Surrogate-model predictions

{"compound": "ZrSiO4", "system": "interstitial In atoms in the +3 charge state, zircon-type", "method": "estimated r2SCAN", "kinetic barrier to long-range diffusion [eV]": 0.36}
{"compound": "SiC", "system": "-1 state of In_C + V_C complex, 4H", "method": "ML-predicted HSE06", "rate-limiting migration barrier [eV]": 5.09}
{"compound": "ZnTe", "space_group": "F-43m", "system": "Pd migration by the interstitial mechanism, zinc-blende, charge +1", "method": "surrogate r2SCAN", "migration barrier [eV]": 0.3}
{"compound": "ZnO", "system": "Ru in interstitial configuration carrying total charge +1, wurtzite", "method": "ML-r2SCAN", "hopping barrier for long-range diffusion [eV]": 0.86}
{"compound": "silicon", "system": "Ba in interstitial configuration in charge state +2", "method": "surrogate HSE06", "migration barrier [eV]": 1.31}
{"compound": "CaF2", "space_group": "Fm-3m", "system": "Sn migration by the interstitial mechanism, fluorite-type, charge +2", "method": "ML-predicted r2SCAN", "migration barrier [eV]": 1.84}
{"compound": "germanium", "system": "substitutional Ga on the Ge sublattice diffusing with a Ge vacancy in charge state 0", "method": "ML-estimated r2SCAN", "migration barrier [eV]": 0.92}
{"compound": "ZrO2", "space_group": "P21/c", "system": "interstitial Mn atom in charge state +1, monoclinic", "method": "ML-estimated r2SCAN", "migration barrier [eV]": 2.78}